BeHgTe2 (Pmc21), Be migration by the vacancy mechanism, charge: 2, path: the easiest by ML-HSE06 on a learned potential's paths => migration barrier 1.27 eV
Sc2MoF6 (P21/c) by ML-r²SCAN => estimated band gap 1.04 eV